formula; method; remark; result
1L-α-In2Se3 (tetrahedral In down) supported on TiS2; ML-r²SCAN+rVV10; -; work of adhesion W_adh for rigid separation 0.2 J/m^2
HfMo2/In2AsP (110); ML-r²SCAN with HSE06 band edges; this method failed a lab check; ΦBn -0.1 eV